Rough figures, taken from calculations and perturbed at random

With approximate HSE06, we obtain for the complex formed by a Sn substitutional on Si and an As substitutional on Si in α-quartz silica in P3221, trigonal a binding energy Eb (energy cost of separating the pair) for (As_Si-Sn_Si)^{•} formed from As_Si^{•} + Sn_Si^{×} of 0.5 eV.

With approximate HSE06, we obtain for the complex formed by a Si substitutional on Hf and a Si substitutional on Hf in ferroelectric orthorhombic hafnium oxide (remark: the host may rearrange around Si_Hf–Si_Hf(+2)) a binding energy Eb (energy cost of separating the pair) for (Si_Hf-Si_Hf)^{••} formed from Si_Hf^{•} + Si_Hf^{•} of 0.83 eV.

Calculations on the complex formed by a F substitutional on C and an As substitutional on Si in 4H-silicon carbide with approximate HSE06 yield a binding energy Eb (energy cost of separating the pair) for neutral defects of 2.44 eV.

Calculations on the complex formed by a C substitutional on Ga and a C substitutional on Ga in gallium nitride (GaN) with approximate HSE06 yield a (+/0) donor level above the valence band of 1.95 eV.

With approximate HSE06, we obtain for the complex formed by a Zr substitutional on Al and a Hf substitutional on Al in corundum (alumina) a binding energy Eb (energy cost of separating the pair) for EF = Ev + Eg/2 of -0.41 eV.